Estimates, from a fitted model

# ML-estimated band gap [eV]; ML-estimated enthalpy of formation [eV/atom]; ML-estimated highest zone-center phonon frequency [cm⁻¹]
Cs2YAgI6 is 3.3, -1.5, 161
Na1.7Cs0.3ZnSn2S6 is 2.8, -0.9, 406
KNdY4Te6Se2 is 1.3, -1.7, 207
Cu0.42Bi1.5Sc0.5Se3 is 0.62, -0.65, 223
In7.4Bi18.6S38 is 1.3, -0.42, 303
InAlS3 is 2.8, -1.1, 487
Nd8Tl2S15 is 2.1, -2.0, 340
Mg0.87Ni0.13O is 4.7, -2.8, 563
BaHo2Te3.6S0.4 is 1.6, -1.8, 199
BaCs2Se11Ta2 is 1.6, -1.0, 300
K2Cu2CeS4 is 1.6, -1.3, 353
LiSrAl3N4 is 4.0, -1.4, 855
ZnBi0.96As0.04Se3 is 1.1, -0.46, 244
Sr3Nd3Sb2Ag9S17 is 1.7, -1.1, 336
Sn0.9824Te0.5S0.5 is 0.64, -0.39, 216
Ni3As2S8 [P-3m1] is 1.2, -0.33, 458
Sr5Ga3Si8Bi3O30 is 4.0, -2.8, 1033
K3TbF6 is 9.2, -3.6, 456
Mg2SiSe2O2 is 4.3, -2.1, 853
LiIn0.25Ga0.75S2 is 3.7, -1.2, 427
MgNi2O3 is 3.8, -1.9, 520
NaIn0.99Fe0.01O2 is 3.6, -1.9, 502
Na1.6Li0.4CO3 is 6.1, -2.0, 1536
Rb1.5Cs0.5VAgS4 is 1.8, -1.0, 484